Surrogate-model predictions

Calculations on P63/mmc Sr(10-10) on P63/mmc MoS2(0001) with surrogate r2SCAN+rVV10 (remark: this method failed a lab check: work of separation) yield an ideal work of separation of 1.18 J m⁻².
Calculations on Au(111) on top of HfC(110) with surrogate r2SCAN+rVV10 (remark: this method has passed no lab check, and failed one on pairs that react) yield an ideal work of separation of 3.36 J m⁻².
With surrogate r2SCAN+rVV10, we obtain for R3m ZrCl2(0001) with a Pm-3m Ba3SnO(100) overlayer (remark: this method failed a lab check: work of separation) an ideal work of separation of 0.63 J m⁻².
Calculations on P-4m2 Si3Ge(112) [diamond structure (110)] with a Cmcm TiSi2(010) overlayer with surrogate r2SCAN+rVV10 (remark: this method failed a lab check: work of separation) yield an ideal work of separation of 2.6 J m⁻².
With surrogate r2SCAN+rVV10, we obtain for R-3m RbHoS2(0001) with a Fm-3m Pd(111) overlayer (remark: this method failed a lab check: work of separation) an ideal work of separation of 0.46 J m⁻².
Calculations on Fm-3m BaS(100) with an I4/mcm Hf2Si(001) overlayer with surrogate r2SCAN+rVV10 (remark: this method failed a lab check: work of separation) yield an ideal work of separation of 1.28 J m⁻².
Calculations on R-3m B6P(0001) with a P-3m1 MgBe2N2(0001) overlayer with surrogate r2SCAN+rVV10 yield an ideal work of separation of 2.04 J m⁻².
With surrogate r2SCAN+rVV10, we obtain for P6/mmm TaB2(0001) with a Pnma Fe3C(010) overlayer an ideal work of separation of 5.05 J m⁻².
With surrogate r2SCAN+rVV10, we obtain for P6/mmm YbSi2(10-11) with a P2_1/c MoO2(100) overlayer an ideal work of separation of 1.51 J m⁻².
With surrogate r2SCAN+rVV10, we obtain for Fm-3m YP(100) with an Im-3m Mo(100) overlayer an ideal work of separation of 2.66 J m⁻².
Calculations on I4/mmm MoSi2(101) on P4/mcc TaTe4(100) with surrogate r2SCAN+rVV10 yield an ideal work of separation of 1.02 J m⁻².
With surrogate r2SCAN+rVV10, we obtain for Pd(001) on SrO(110) (rock salt structure) (remark: this method failed a lab check: a work of adhesion's change between two substrates) an ideal work of separation of 1.57 J m⁻².